Estimates for ideal, clean interfaces

With ML-predicted r²SCAN+rVV10, we obtain for P63/mmc InSe(0001) on I4/mcm TlInTe2(211) a work of separation of 0.24 J/m². With ML-predicted r²SCAN+rVV10, we obtain for P4/mmm TiAlN2(001) [rock salt (100)] on Fm-3m Co2FeAl(111) a work of separation of 3.3 J/m². With ML-predicted r²SCAN+rVV10, we obtain for Pm-3m HoRh(110) on P6/mmm SrAg5(11-21) a work of separation of 2.03 J/m². Calculations on PdCoO2(0001) [R-3m] deposited on CdS(0001)A [P6_3mc] with ML-predicted r²SCAN+rVV10 (remark: this method failed a lab check: work of separation) yield a work of separation of 2.28 J/m².